Within ML-r2SCAN, Cu₄PdCa (C2/m) is found to have an elastic constant (C11) of 155 GPa.
Sr₁₀SbAs₃O₄ (Pca2₁) was studied in ML-r2SCAN+rVV10, where its elastic constant (C11) equals 94 GPa.
Within ML-r2SCAN+rVV10, La2YTiAs4 (P2/m) is found to have an elastic constant (C11) of 147 GPa.
Within ML-r2SCAN, Co₄Ti₄Ge₇ (I4/mmm) is found to have an elastic constant (C11) of 312 GPa.
Within ML-r2SCAN, Al₂Mg₃Pt (C2/m) is found to have an elastic constant (C11) of 124 GPa.
LaAgSeS (Cmm2) was studied in ML-r2SCAN, where its elastic constant (C11) equals 106 GPa.
Within ML-r2SCAN, OsCoMg2 (Cmcm) is found to have an elastic constant (C11) of 187 GPa.
Sc₃HoS₆ (P2₁/m) was studied in ML-r2SCAN, where its elastic constant (C11) equals 139 GPa.
Sr3MgIrO6 (C2/c) was studied in ML-r2SCAN, where its elastic constant (C11) equals 190 GPa.
YCo5Ga7 (Imm2) was studied in ML-r2SCAN, where its elastic constant (C11) equals 251 GPa.
Within ML-r2SCAN, Cd₄AuCaGe₄ (P4/mmm) is found to have an elastic constant (C11) of 92 GPa.
Within ML-r2SCAN, RbPd2 (Cmcm) is found to have an elastic constant (C11) of 68 GPa.
Within ML-r2SCAN, InRh₂Y (Fm-3m) is found to have an elastic constant (C11) of 207 GPa.
Within ML-r2SCAN, Rh₂₄Pd₁₆Mg₅Ca₁₅ (P4/mmm) is found to have an elastic constant (C11) of 161 GPa.
Ag3Zr (Immm) was studied in ML-r2SCAN, where its elastic constant (C11) equals 153 GPa.
Zn3CrGa2RuRh (P4/mmm) was studied in ML-r2SCAN, where its elastic constant (C11) equals 259 GPa.